Surrogate-model predictions

* Cmcm Pd3Te2(021) on Fm-3m Cu(111): ML-predicted r2SCAN+rVV10 interface separation energy 2.13 J/m²
* Pd3Sn(100) [Pm-3m] on top of HfTe3(001) [P2_1/m]: ML-predicted r2SCAN+rVV10 interface separation energy 1.77 J/m²
* SrF2(111) [Fm-3m] on top of BaMg2Bi2(0001) [P-3m1]: ML-predicted r2SCAN+rVV10 interface separation energy 0.63 J/m²
* Pm-3m ScPt(110) on P-4m2 AlInAs2(100) [zincblende (110)]: ML-predicted r2SCAN+rVV10 (remark: this method failed a lab check: work of separation) interface separation energy 1.92 J/m²
* TaP(001) [I4_1md] on top of InS(100) [Pnnm]: ML-predicted r2SCAN+rVV10 (remark: this method failed a lab check: work of separation) interface separation energy 3 J/m²
* V2AlC(0001) [P6_3/mmc] on top of YNi2(110) [Fd-3m]: ML-predicted r2SCAN+rVV10 interface separation energy 4.46 J/m²
* VH2(111) [Fm-3m] on top of CoPt(100) [P4/mmm]: ML-predicted r2SCAN+rVV10 interface separation energy 3.87 J/m²
* CuAu(110) [P4/mmm] on top of TbZn(110) [Pm-3m]: ML-predicted r2SCAN+rVV10 interface separation energy 2.88 J/m²
* Co(0001) on HfN(001) (rock salt structure): ML-predicted r2SCAN+rVV10 (remark: this method has passed no lab check, and failed one on pairs that react) work of interfacial separation per unit area 3.33 J/m²
* TaAs2(20-1) [C2/m] on top of Y2C(10-14) [R-3m]: ML-predicted r2SCAN+rVV10 interface separation energy 2.48 J/m²
* GaS(0001) [P6_3/mmc] on top of NaI(100) [Fm-3m]: ML-predicted r2SCAN+rVV10 interface separation energy 0.19 J/m²
* InP(111)B [F-43m] on top of AlAs(111)B [F-43m]: ML-predicted r2SCAN+rVV10 interface separation energy 1.67 J/m²
* PtGe2(110) [Pnnm] on top of NdOBr(001) [P4/nmm]: ML-predicted r2SCAN+rVV10 (remark: this method failed a lab check: work of separation) interface separation energy 0.26 J/m²
* Pnma IrSi(011) on Fm-3m BaO(100): ML-predicted r2SCAN+rVV10 (remark: this method failed a lab check: work of separation) interface separation energy 1.37 J/m²
* Fm-3m K2SnCl6(100) on F-43m NdPdBi(110): ML-predicted r2SCAN+rVV10 interface separation energy 0.78 J/m²
* Ti3InN(100) [Pm-3m] on top of Mo2N(001) [I4_1/amd]: ML-predicted r2SCAN+rVV10 interface separation energy 5.24 J/m²
* Pm-3m MgPd(100) on P-4m2 AlInP2(112) [zincblende (110)]: ML-predicted r2SCAN+rVV10 (remark: this method failed a lab check: work of separation) interface separation energy 2.3 J/m²
* CuAl2(101) [I4/mcm] on top of LaRhO3(001) [Pnma]: ML-predicted r2SCAN+rVV10 (remark: this method failed a lab check: work of separation) interface separation energy 3.25 J/m²
* WSi2(101) [I4/mmm] on top of Dy(0001) [P6_3/mmc]: ML-predicted r2SCAN+rVV10 interface separation energy 3.67 J/m²
* Nb5Si3(100) [I4/mcm] on top of ZrTe(10-11) [P-6m2]: ML-predicted r2SCAN+rVV10 interface separation energy 2.95 J/m²
* YP(100) [Fm-3m] on top of Ca3Ti2O7(100) [Cmc2_1]: ML-predicted r2SCAN+rVV10 (remark: this method failed a lab check: work of separation) interface separation energy 1.8 J/m²
* Fm-3m Li2Te(110) on Immm RbO(011): ML-predicted r2SCAN+rVV10 interface separation energy 0.28 J/m²
* Hf3Ge2(100) [P4/mbm] on top of BaTiF6(01-12) [R-3m]: ML-predicted r2SCAN+rVV10 (remark: this method failed a lab check: work of separation) interface separation energy 1.37 J/m²
* ScSi(010) [Cmcm] on top of Ta(110) [Im-3m]: ML-predicted r2SCAN+rVV10 interface separation energy 3.18 J/m²